Approximate values from a learned model for materials that may not exist (not calculations)

At the ML-HSE06+SOC level, the Ga0.875In0.125As/GaSb0.5As0.5 heterojunction, coherently strained to (001)-oriented GaAs shows an estimated band gap Eg of GaAs0.5Sb0.5 of 0.9 eV.
At the ML-HSE06+SOC level, the Ga0.25In0.75P/In0.125Ga0.875As0.4375P0.5625 heterojunction, coherently strained to (001)-oriented In0.0625Ga0.9375P shows an estimated band gap Eg of In0.125Ga0.875As0.4375P0.5625 of 1.8 eV.
According to ML-HSE06+SOC, the AlSb0.8125As0.1875/In0.75Al0.25As0.75Sb0.25 heterojunction, coherently strained to (001)-oriented InAs has an estimated band gap Eg of In0.75Al0.25As0.75Sb0.25 of 0.55 eV.
At the ML-HSE06+SOC level, the Ga0.625In0.375As/In0.25Al0.5625Ga0.1875As heterojunction, coherently strained to (001)-oriented GaAs shows an estimated band gap Eg of In0.25Al0.5625Ga0.1875As of 1.8 eV.
According to ML-HSE06+SOC, In0.75Ga0.25P/In0.375Al0.625As0.4375Sb0.5625 on GaSb(001) has an estimated band gap Eg of In0.375Al0.625As0.4375Sb0.5625 of 1.2 eV.
According to ML-HSE06+SOC, the GaSb0.75As0.25/Al0.6875In0.3125Sb heterojunction, coherently strained to (001)-oriented GaSb has an estimated band gap Eg of In0.3125Al0.6875Sb of 1.2 eV.
At the ML-HSE06+SOC level, In0.5625Ga0.4375As/Ge on InP(001) shows an estimated band gap Eg of Ge of 0.30 eV.
At the ML-HSE06+SOC level, the Cd0.4375Zn0.5625S/zinc selenide heterojunction, coherently strained to (110)-oriented In0.3125Ga0.6875As shows an estimated band gap Eg of ZnSe of 2.0 eV.
At the ML-HSE06+SOC level, the In0.375Al0.625As0.1875P0.8125/Al0.4375Ga0.5625As0.8125Sb0.1875 heterojunction, coherently strained to (001)-oriented GaAs shows an estimated band gap Eg of Al0.4375Ga0.5625As0.8125Sb0.1875 of 1.5 eV.
According to ML-HSE06+SOC, the InP0.9375As0.0625/In0.4375Al0.5625As0.75Sb0.25 heterojunction, coherently strained to (001)-oriented GaAs has an estimated band gap Eg of In0.4375Al0.5625As0.75Sb0.25 of 1.1 eV.
According to ML-HSE06+SOC, the Cd0.75Zn0.25Se/Ga0.125In0.875As heterojunction, coherently strained to (110)-oriented GaSb has an estimated band gap Eg of In0.875Ga0.125As of 0.23 eV.
According to ML-HSE06+SOC, the Al0.375In0.625P/In0.4375Al0.5625As0.8125P0.1875 heterojunction, coherently strained to (001)-oriented InP has an estimated band gap Eg of In0.4375Al0.5625As0.8125P0.1875 of 1.6 eV.
At the ML-HSE06+SOC level, the In0.0625Al0.6875Ga0.25N/Mg0.3125Cd0.1875Zn0.5O heterojunction, coherently strained to (0001)-oriented GaN shows an estimated band gap Eg of Mg0.3125Cd0.1875Zn0.5O of 2.7 eV.
At the ML-HSE06+SOC level, the Al0.5625Ga0.4375As0.8125P0.1875/Ga0.625In0.375P heterojunction, coherently strained to (001)-oriented Al0.25Ga0.75As shows an estimated band gap Eg of In0.375Ga0.625P of 1.9 eV.
According to ML-HSE06+SOC, the Al0.8125In0.1875P/Ga0.875In0.125As heterojunction, coherently strained to (001)-oriented GaP has an estimated band gap Eg of In0.125Ga0.875As of 1.1 eV.
At the ML-HSE06+SOC level, InP/Al0.75Ga0.25Sb on In0.5625Al0.4375As(001) shows an estimated band gap Eg of Al0.75Ga0.25Sb of 1.0 eV.
According to ML-HSE06+SOC, Si0.28125Ge0.71875/Si0.875Ge0.125 on InP(001) has an estimated band gap Eg of Si0.875Ge0.125 of 0.40 eV.
At the ML-HSE06+SOC level, the gallium arsenide/Mg0.6875Hg0.3125S heterojunction, coherently strained to (001)-oriented GaAs shows an estimated band gap Eg of Hg0.3125Mg0.6875S of 2.6 eV.
At the ML-HSE06+SOC level, the Ga0.4375In0.5625As/Mg0.375Cd0.625Se heterojunction, coherently strained to (110)-oriented InP shows an estimated band gap Eg of Cd0.625Mg0.375Se of 2.0 eV.
According to ML-HSE06+SOC, the MgSe0.125S0.875/silicon heterojunction, coherently strained to (001)-oriented GaAs has an estimated band gap Eg of Si of 0.9 eV.
At the ML-HSE06+SOC level, InP0.8125Sb0.1875/Al0.5Ga0.5Sb on GaSb(001) shows an estimated band gap Eg of Al0.5Ga0.5Sb of 1.2 eV.
According to ML-HSE06+SOC, the ZnTe0.375S0.625/germanium heterojunction, coherently strained to (001)-oriented GaAs has an estimated band gap Eg of Ge of 0.7 eV.
At the ML-HSE06+SOC level, Hg0.625Zn0.375Te/Cd0.5Mg0.5Te on CdTe(001) shows an estimated band gap Eg of Cd0.5Mg0.5Te of 2.1 eV.
According to ML-HSE06+SOC, the Ga0.125In0.875As/Ga0.75Al0.25As heterojunction, coherently strained to (001)-oriented InP has an estimated band gap Eg of Al0.25Ga0.75As of 1.0 eV.
According to ML-HSE06+SOC, the Cd0.0625Mg0.9375S0.125Te0.875/In0.75Ga0.25P0.375Sb0.625 heterojunction, coherently strained to (001)-oriented CdSe has an estimated band gap Eg of In0.75Ga0.25P0.375Sb0.625 of 0.38 eV.
According to ML-HSE06+SOC, the Al0.5In0.5As/Al0.125Ga0.875As heterojunction, coherently strained to (001)-oriented InAs has an estimated band gap Eg of Ga0.875Al0.125As of 0.38 eV.
According to ML-HSE06+SOC, the cadmium selenide/aluminum antimonide heterojunction, coherently strained to (001)-oriented In0.75Al0.25As has an estimated band gap Eg of AlSb of 1.3 eV.
According to ML-HSE06+SOC, InAs0.875Sb0.125/Si0.875Ge0.0625Sn0.0625 on Si0.5Ge0.5(110) has an estimated band gap Eg of Si0.875Ge0.0625Sn0.0625 of 0.9 eV.
At the ML-HSE06+SOC level, the AlAs0.5P0.3125Sb0.1875/Al0.6875In0.3125P heterojunction, coherently strained to (001)-oriented ZnSe shows an estimated band gap Eg of In0.3125Al0.6875P of 2.1 eV.
According to ML-HSE06+SOC, the Ga0.25Al0.75P/Ga0.9375In0.0625P heterojunction, coherently strained to (001)-oriented GaP has an estimated band gap Eg of In0.0625Ga0.9375P of 2.2 eV.
At the ML-HSE06+SOC level, the In0.1875Al0.625Ga0.1875As/Ga0.6875In0.3125P heterojunction, coherently strained to (001)-oriented GaAs shows an estimated band gap Eg of In0.3125Ga0.6875P of 2.0 eV.
At the ML-HSE06+SOC level, GaAs0.3125Sb0.6875/In0.4375Al0.5625As0.4375P0.5625 on InP0.75Sb0.25(110) shows an estimated band gap Eg of In0.4375Al0.5625As0.4375P0.5625 of 1.3 eV.